Estimates, from a fitted model

For each compound: ML-estimated bandgap [electron volts]; ML-estimated Debye temperature [K]; ML-estimated room-temperature thermal conductivity [W/(m K)]; ML-estimated linear expansion coefficient [ppm/°C]
Al4C9Ga8 | 2.0 602 11.3 8.6
ZnIn2Se2.9Te1.1 [#121] | 1.7 200 1.98 9.1
Zn0.65Cd0.35O | 2.7 345 12.0 4.3
Cs4Pb0.97Ba0.03Br6 | 4.0 108 0.291 38.4
K2NbSe4Tl | 2.1 138 0.57 27.0
SmIn2Sb4Te8Br5 | 1.1 151 0.412 20.6
As2FeLa4S10 | 1.3 269 1.15 11.3
CoTa1.92Nb0.08O5.85N0.1 [#136] | 3.0 468 3.20 5.8
Dy0.27Ho0.73FeO3 | 2.0 482 3.55 9.2
Sm1.6Y0.4Pt2O7 | 1.9 403 4.02 7.4
AgLi2PS4 | 3.0 282 1.06 13.3
Ag5Ga2Rh6S16Sb | 1.1 252 1.06 9.1
Cd0.3Zn0.7Se | 2.3 238 3.53 7.1
Ga2GePbS0.5Se5.5 | 2.0 191 0.64 10.3
Ba3CaF8 | 10.4 315 2.63 20.8
YSeLaO2 | 3.5 340 5.2 10.0
Bi0.6Sb0.4SI | 1.6 141 0.67 22.5
K0.4Na0.6ClO4 | 7.9 295 1.62 43.6
In1.61Sb0.39Te2S | 1.2 168 0.53 14.6
Fe4Ga6S18Sm3 | 1.5 282 1.26 10.6
Cs3Na4Sb3Zn | 1.0 153 0.59 31.9
CeCl6Rb2 | 2.9 157 1.02 29.0
Ga1.966Ge0.034O3 | 5.0 561 10.5 6.1
PbIn0.15As0.85S3 | 1.8 185 0.65 16.3